Estimated by a model fitted to DFT

crystal & symmetry & system & functional & result \\
\hline
monoclinic HfO2 & - & complex of S at a site normally held by O and one Re atom in place of a host Hf atom at nearest-neighbour separation & surrogate HSE06 & pair binding energy at total charge +7 -2.05 eV \\
wurtzite GaN & P63mc & N_Ga-O_N complex & ML-HSE06 & binding energy (positive if they attract) (N_Ga(-1) + O_N(+1) + e⁻ → N_Ga–O_N(-1)) 2.04 eV \\